Rough figures, taken from calculations and perturbed at random

The aluminum–tin complex (Al_Hf–Sn_Hf) in monoclinic HfO₂ (space group No. 14) was studied in approximate HSE06, where its binding energy (positive if they attract) (between neutral defects) equals 0.01 eV.